# Predictions of a model fitted to DFT for known or invented materials (not calculations)

- triclinic Zr3La4O12 [P1, triclinic], Ag_{La} defect, at the chemical potential limit most favorable to the defect: ML-r²SCAN with HSE06 band edges (remark: further charges may be stable) formation energy with Fermi level in mid gap 0.65 eV
- Cu2Ga2Te3S [C2], V on Cu's site: an ML model of the study of a defect (r²SCAN+rVV10, against HSE06's band edges) (remark: further charges may be stable) defect's formation energy in mid-gap, under the growth that favours it 1.87 eV
- orthorhombic SiP2 [Pbam, orthorhombic], Zn_{P} defect, at the chemical potential limit most favorable to the defect: ML-r²SCAN+rVV10 with HSE06 band edges (remark: further charges may be stable) formation energy with Fermi level in mid gap 2.01 eV
- monoclinic SnZn2SiN4 [Pc, monoclinic], Al_{Si} defect: an ML model of the study of a defect (r²SCAN+rVV10, against HSE06's band edges, with one trapped carrier's self-interaction removed) (remark: further charges may be stable) defect's formation energy in mid-gap, under the growth that favours it 0.83 eV
- orthorhombic HgAg2GeSe2S2 [Fmm2, orthorhombic], Vac_{Se} defect, at the chemical potential limit most favorable to the defect: ML-r²SCAN+rVV10 with HSE06 band edges (remark: further charges may be stable) formation energy with Fermi level in mid gap 1.17 eV
- Li2Ga2TeSe3 [C2], interstitial H: an ML model of the study of a defect (r²SCAN, against HSE06's band edges) (remark: further charges may be stable) defect's formation energy in mid-gap, under the growth that favours it 1.83 eV
- orthorhombic Cd2MgSe2S [Cmc2_1, orthorhombic], Dy_{Mg} defect, at the chemical potential limit most favorable to the defect: ML-r²SCAN+rVV10 with HSE06 band edges (remark: further charges may be stable) formation energy with Fermi level in mid gap 0.36 eV
- orthorhombic SnPtSe [Pca2_1, orthorhombic], H_{i} defect, at the chemical potential limit most favorable to the defect: ML-r²SCAN with HSE06 band edges (remark: further charges may be stable) formation energy with Fermi level in mid gap 1.27 eV
- chalcopyrite MnGeAs2, H_{i} defect, at the chemical potential limit most favorable to the defect: ML-r²SCAN with HSE06 band edges (remark: further charges may be stable) formation energy with Fermi level in mid gap 1.56 eV
- orthorhombic GeSe2 [Fdd2, orthorhombic], Br_{i} defect: an ML model of the study of a defect (r²SCAN, against HSE06's band edges, with one trapped carrier's self-interaction removed) (remark: further charges may be stable) defect's formation energy in mid-gap, under the growth that favours it 1.41 eV
- trigonal HfZr3FeSn2Ge2Pt3 [P3_1, trigonal], Vac_{Pt} defect, at the chemical potential limit most favorable to the defect: ML-r²SCAN with HSE06 band edges (remark: further charges may be stable) formation energy with Fermi level in mid gap 1.38 eV
- tetragonal ordered Cd0.25Zn0.75O [I-42m, tetragonal], Ru_{i} defect: an ML model of the study of a defect (r²SCAN, against HSE06's band edges) (remark: further charges may be stable) defect's formation energy in mid-gap, under the growth that favours it 2.97 eV
- Ba3AlAs3 [Cmce], C on As's site: an ML model of the study of a defect (r²SCAN+rVV10, against HSE06's band edges) (remark: further charges may be stable) defect's formation energy in mid-gap, under the growth that favours it 2.17 eV
- Ce4Y2Te6Mo3O36 [P21], interstitial Y, in the growth that favours it most: ML-r²SCAN with HSE06 band edges (remark: further charges may be stable) formation energy with Fermi level in mid gap 2.76 eV
- orthorhombic BaNaP3O9 [P2_12_12_1, orthorhombic], N_{O} defect, at the chemical potential limit most favorable to the defect: ML-r²SCAN with HSE06 band edges (remark: further charges may be stable) formation energy with Fermi level in mid gap 0.93 eV
- monoclinic Al7BN8 [Cm, monoclinic], H_{i} defect: an ML model of the study of a defect (r²SCAN, against HSE06's band edges) (remark: further charges may be stable) defect's formation energy in mid-gap, under the growth that favours it 1.27 eV
- tetragonal ZnMg4B4Te5S2 [P4_1, tetragonal], H_{i} defect: an ML model of the study of a defect (r²SCAN, against HSE06's band edges) (remark: further charges may be stable) defect's formation energy in mid-gap, under the growth that favours it 1.29 eV
- monoclinic Sc3NdO6 [P2_1/m, monoclinic], H_{i} defect, at the chemical potential limit most favorable to the defect: ML-r²SCAN with HSE06 band edges (remark: further charges may be stable) formation energy with Fermi level in mid gap 0.50 eV
- SrBi6O4(PO4)4 [P-1], F on O's site, in the growth that favours it most: ML-r²SCAN with HSE06 band edges (remark: further charges may be stable) formation energy with Fermi level in mid gap 0.01 eV
- TlAlO2 [Pna21], Sc on Tl's site, in the growth that favours it most: ML-r²SCAN with HSE06 band edges (remark: further charges may be stable) formation energy with Fermi level in mid gap 2.25 eV
- KCu2NbSe4 [Ama2], C on Se's site, in the growth that favours it most: ML-r²SCAN+rVV10 with HSE06 band edges (remark: further charges may be stable) formation energy with Fermi level in mid gap 3.78 eV
- SrWO4 [I41/a], Te on O's site, in the growth that favours it most: ML-r²SCAN with HSE06 band edges (remark: further charges may be stable) formation energy with Fermi level in mid gap 2.64 eV
- Zn2HfO4 [C2/m], interstitial Br: an ML model of the study of a defect (r²SCAN, against HSE06's band edges) (remark: further charges may be stable) defect's formation energy in mid-gap, under the growth that favours it 3.31 eV
- hexagonal AlScCO [P6_3mc, hexagonal], B_{C} defect, at the chemical potential limit most favorable to the defect: ML-r²SCAN with HSE06 band edges (remark: further charges may be stable) formation energy with Fermi level in mid gap 1.89 eV